Wherever a method is named below, the value is a machine-learned estimate of what it would give, not a calculation or measurement. Some random noise has been added.

If you need the E_bind (positive means attraction) for neutral pair from neutral constituents for B-site W adjacent to N-site Br in c-BN, ML-predicted HSE gives -0.72 eV.
If ML-predicted HSE is used for a single Sr atom replacing Te paired with As on the Mo sublattice at nearest-neighbour distance in MoTe2 monolayer, the resulting binding energy (drop in energy from two distant neutral defects to one neutral pair) is 2.49 eV.
The pairing energy (isolated defects minus complex) for neutral pair from neutral constituents for the tellurium-phosphorus pair (Te_C–P_Si) in 3C-SiC, according to ML-predicted HSE, is about 1.3 eV.
Note that the ML-predicted HSE association energy (positive means attraction) for neutral defects for F at an interstitial site next to a Li substitutional on Cd (F_i–Li_Cd) in CdTe is about 0.5 eV.
